Estimated by a model fitted to DFT

Within estimated HSE06, the O vacancy beside substitutional N on the O sublattice in m-HfO2 is found to have a pair binding energy at total charge +6 of -1.09 eV.
Magnesium in place of one zirconium atom paired with an extra, interstitial beryllium atom in HfZrO4 (Pc) (an ordered alloy) was studied in ML-HSE06, where its charge-conserving binding energy for Mg_Zr(-2) + Be_i(0) → Mg_Zr–Be_i(-2) equals 0.37 eV.
The first-neighbour pair formed by Pt on the C sublattice and a single Si atom replacing C in cubic diamond (C) was studied in ML-estimated HSE06, where its binding energy (positive if they attract) (Pt_C(+1) + Si_C(0) → Pt_C–Si_C(+1)) equals -0.12 eV.
Within surrogate HSE06, Mo substituting for Si next to interstitial Cl in diamond cubic Si is found to have a binding energy for Mo_Si(0) + Cl_i(0) → Mo_Si–Cl_i(0) of 1.06 eV.
Within ML-HSE06, a single H interstitial next to one As atom in place of a host Zr atom in monoclinic ZrO2 is found to have a binding energy (Fermi level at the conduction band's bottom) of 0.17 eV.
Within ML-HSE06, the F-on-As substitution and the C-on-As substitution on neighbouring sites in zinc-blende GaAs is found to have a binding energy (positive if they attract) (between neutral defects) of 1.18 eV.
Ti on Si's site next to Zn on Si's site in 4H-SiC was studied in ML-HSE06, where its reaction energy gain for Ti_Si(0) + Zn_Si(-2) → Ti_Si–Zn_Si(-2) equals 0.18 eV.
Zirconium replacing a silicon atom paired with a hydrogen atom at an interstitial site in beta-Si3N4 (P63/m) was studied in ML-HSE06, where its binding energy (positive if they attract) (Zr_Si(-2) + H_i(-1) → Zr_Si–H_i(-3)) equals -0.15 eV.
Mg on the Ge sublattice and a single Ga atom replacing Ge side by side in quartz-type GeO2 was studied in ML-HSE06, where its binding energy (positive if they attract) (Ga_Ge(-1) + Mg_Ge(-1) → Ga_Ge–Mg_Ge(-2)) equals -0.17 eV.
A single Mg atom replacing B and one Cl atom in an interstitial position side by side in cubic BN was studied in ML-predicted HSE06, where its binding energy of the 0 complex equals 1.69 eV.
Within ML-estimated HSE06, a complex of F in place of one As atom and a Ti_B substitution in cubic BAs (F-43m) is found to have a charge-conserving binding energy for F_As(0) + Ti_B(0) → F_As–Ti_B(0) of 1.99 eV.
P on N's site next to Zr on Al's site in wurtzite AlN was studied in ML-predicted HSE06, where its binding energy in the neutral charge state equals 0.28 eV.
A single Cu interstitial as a nearest neighbour of B occupying one Be site in wurtzite BeO (P63mc) was studied in ML-estimated HSE06, where its neutral complex dissociation energy equals 3.79 eV.
Within surrogate HSE06, a single W vacancy next to substitutional Cd on the W site in 2H-WS2 (P63/mmc) is found to have a neutral complex dissociation energy of 1.85 eV.
Within ML-estimated HSE06, Hf on Sn's site next to I on O's site in rutile SnO2 (P42/mnm) is found to have a binding energy (positive if they attract) (Fermi level at mid-gap) of 0.18 eV.
Within ML-predicted HSE06, the K_i defect in the first coordination shell of substitutional Hf on the Zn site in zinc-blende ZnSe is found to have a binding energy (positive if they attract) (Fermi level at mid-gap) of -0.67 eV.
Within ML-HSE06, a nearest-neighbor pair of P on the Ga site and C in place of one Sb atom in zinc-blende GaSb (F-43m) is found to have a E_B (neutral) of 0.57 eV.
Within ML-estimated HSE06, one Be atom in an interstitial position next to Nb at a site normally held by In in bixbyite In2O3 is found to have a pair binding energy (Nb_In(+2) + Be_i(+2) → Nb_In–Be_i(+4)) of -1.29 eV.
Within surrogate HSE06, the B_Si substitutional defect and O at an interstitial site side by side in α-quartz SiO2 is found to have a binding energy, neutral complex from neutral partners of 1.99 eV.
A vacant aluminum site beside tungsten on the aluminum site in rhombohedral perovskite LaAlO3 was studied in surrogate HSE06, where its binding energy of the -1 complex equals 1.15 eV.
Cl on S's site next to interstitial Cl in molybdenite (MoS2) (P63/mmc) was studied in surrogate HSE06, where its defect-pair binding energy for Cl_S(+1) + Cl_i(0) → Cl_S–Cl_i(+1) equals 0.45 eV.
Within ML-estimated HSE06, a Cd_In substitution paired with substitutional Si on the In sublattice in CuAu-I ordered InGaAs2 (P-4m2) (an ordered alloy) is found to have a binding energy associated with Cd_In(-1) + Si_In(+1) → Cd_In–Si_In(0) of 0.3 eV.
Within surrogate HSE06, the Mn interstitial and an interstitial O atom side by side in hexagonal La2O3 is found to have an energy released by the reaction Mn_i(+3) + O_i(-2) → Mn_i–O_i(+1) of 1.53 eV.
Interstitial Be next to interstitial O in cubic Y2O3 (Ia-3) was studied in estimated HSE06, where its energy lowering upon pairing, Be_i(+2) + O_i(-2) → Be_i–O_i(0) equals 1.57 eV.